Every entry in this file is a machine-learned estimate of what the listed functional would return, not a calculated or measured result. Some random noise has been added.

Question: For Sn substituting for Si at the boundary between Si (100) and a film of TiAl3 (remark: an idealized interface), what is the segregation energy per dopant atom in surrogate r2SCAN? Answer: 0.07 eV.
For an interface holding 0.42 ML of B between Mo (110) and ZrN (110) (remark: this method has passed no lab check, and failed one on pairs that react), the work of separation (relaxed, with the impurity staying on whichever surface gives the lower energy) expected from surrogate r2SCAN+rVV10 is about 4.4 J m-2.
Going by surrogate HSE06, the neutral-state binding energy for Ni on the Mo sublattice and substitutional Nb on the Mo site on neighbouring sites in single-layer MoS2 should be 0.85 eV.
In surrogate r2SCAN, the interfacial dopant segregation energy associated with the vanadium interstitial at the buried interface of TiPt3-covered Si (111) (remark: an idealized interface) is -2.08 eV.
For the segregation energy (energy change on moving the dopant from inside the semiconductor to its most stable interface site) of the S_i defect at the Si (100) face beneath a layer of Au2Ga (remark: an idealized interface), surrogate r2SCAN yields -2.2 eV.
The short answer is that the surrogate HSE06 capture energy (drop in energy on adding one neutral interstitial to the neutral cluster) for the defect in Si made by adding the Ni_i defect to a vacancy decorated with one As on adjacent substitutional sites is 3.6 eV.
For a system consisting of the Br–Ca complex (BrC–CaSi) in zinc-blende SiC, the surrogate HSE06 binding energy for neutral pair from neutral constituents (energy cost of separating the pair) is about 4.0 eV.
Within the surrogate r2SCAN approximation, the relaxed work of adhesion for baddeleyite-type HfO2 (-111) coated with Cu (001), with 1/4 ML of Mn at the boundary (remark: not checked against measurements) takes the value 1.5 J m-2.
The table lists the surrogate r2SCAN+rVV10 relaxed separation work (lower of the values for leaving the impurity on the film or on the substrate) for an overlayer of Bi (0001) on Pd2Si (0001) with an amount of F equivalent to 3/4 ML at the buried interface (remark: this method has passed no lab check, and failed one on pairs that react) as about 0.6 J m-2.
What does surrogate r2SCAN give for the segregation energy per dopant atom of interstitial B sitting between the LaOs2 film and the Si (111) surface (remark: an idealized interface)? -4.3 eV.
